# Output of a DFT surrogate for real and hypothetical materials

1. Rb2NaYbBr6 in Fm-3m, #225: ML-r²SCAN+rVV10 hole mass 2.35 m_e